Surrogate-model predictions

* GaP(110) with a SrBi2Ta2O9(100) overlayer: ML-r2SCAN+rVV10 ideal work of separation 0.93 J m-2
* Cu(110) with a Pb(100) overlayer: ML-r2SCAN+rVV10 ideal work of separation 2.03 J m-2
* P4/mmm CoPt(100) on I4/mmm Ca4P2O(001): ML-r2SCAN+rVV10 (remark: this method failed a lab check: work of separation) ideal work of separation 1.86 J m-2
* TiSi2(001) [Fddd] with an Ir(110) overlayer: ML-r2SCAN+rVV10 ideal work of separation 5.13 J m-2
* YNiSb(100) with a HgCdTe2(100) [zincblende (110)] overlayer: ML-r2SCAN+rVV10 ideal work of separation 1.2 J m-2
* YOF(0001) with a NbRh3(100) overlayer: ML-r2SCAN+rVV10 (remark: this method failed a lab check: work of separation) ideal work of separation 0.7 J m-2
* RbTmO2(0001) with a TaN(11-20) [P-6m2] overlayer: ML-r2SCAN+rVV10 (remark: this method failed a lab check: work of separation) ideal work of separation 0.4 J m-2
* Fd-3m MgCu2(100) on Pnma Sr2Si(100): ML-r2SCAN+rVV10 (remark: this method failed a lab check: work of separation) ideal work of separation 1.82 J m-2
* NbRh3(100) with a Zn(0001) overlayer: ML-r2SCAN+rVV10 ideal work of separation 3.7 J m-2
* V3Si(100) with a fcc Co(100) overlayer: ML-r2SCAN+rVV10 ideal work of separation 4.57 J m-2
* K(110)/YTaO4(010): ML-r2SCAN+rVV10 (remark: this method failed a lab check: a work of adhesion's change between two substrates) ideal work of separation 0.64 J m-2
* LuNiSb(110) with a V8N(100) overlayer: ML-r2SCAN+rVV10 (remark: this method failed a lab check: work of separation) ideal work of separation 3.63 J m-2